Estimates, from a fitted model

# ML-estimated electrical resistivity ρ [μΩ cm]; ML-estimated Debye temperature θ_D [K]; ML-estimated melting temperature [K]; ML-estimated elastic modulus E [gigapascals]
HoNi2S2C is 78, 354, 1455, 150
rhombohedral Ge3Pd5 (R-3m, #166) is 48.8, 257, 1262, 110
HfTaInC is 33.8, 344, 2411, 230
intermetallic Tl2Al is 23.9, 105, 563, 22
intermetallic LuIn is 27.2, 179, 1561, 64
LuBi0.7P0.3Pt is 152, 207, 1804, 130
intermetallic YbCoPt3 is 52, 238, 1709, 190
intermetallic LuCo2Ni2 is 29.1, 305, 1487, 150
silver carbide (AgC12) is 20.5, 660, 1654, 190
intermetallic Sc3Tl4Co4 is 76, 247, 1190, 110
CErNbY is 75, 277, 1804, 110
Li2ScPb is 55, 266, 1214, 68
HfSiAs is 53, 406, 1921, 230
potassium ruthenium oxide (KRu2O4) is 278, 336, 1379, 100
hexagonal osmium nitride (Os3N) (P6322, #182) is 37.9, 370, 2177, 420
barium arsenide (Ba3As) is 196, 121, 1077, 19
Zr3VCo29Si6B10 is 108, 535, 1716, 280
intermetallic Ca3Mn4Sn13 is 117, 229, 931, 80
intermetallic HoOs is 20.6, 237, 2292, 140
tetragonal intermetallic Ta4.293Ti0.477Bi4 (I4/m, #87) is 193, 195, 1519, 110
iron tantalum arsenide (Fe1.5Ta0.5As) is 314, 333, 1405, 180
ErPrBi is 128, 185, 1923, 78
lutetium ytterbium osmium boride (Lu0.95Yb0.05Os3B2) is 139, 337, 2611, 300
cerium zirconium silicide (CeZr3Si) is 119, 261, 1742, 110
GeAu is 20.3, 182, 680, 78